Machine-learning estimates, not calculations

With ML-predicted r2SCAN+rVV10, we obtain for I4/mmm SnF4(001) on Fm-3m CaSe(100) an interfacial work of separation of 0.55 J m-2.